Surrogate-model predictions

{"compound": "monoclinic HfO2", "system": "one Sr atom in place of a host Hf atom directly beside one P atom in place of a host Hf atom", "method": "ML-estimated HSE06", "charge-conserving binding energy for P_Hf(-1) + Sr_Hf(-2) → P_Hf–Sr_Hf(-3) [eV]": 0.24}